Formula & Symmetry & Case & Functional & Result \\
\hline
IrTl2AgI6 & P-3m1 & - & ML-r2SCAN+rVV10 & CBM effective mass 0.58 m₀ \\
CuSr2As & C2/m & (0 0 1) surface & ML-r²SCAN & work function Φ 2.47 eV \\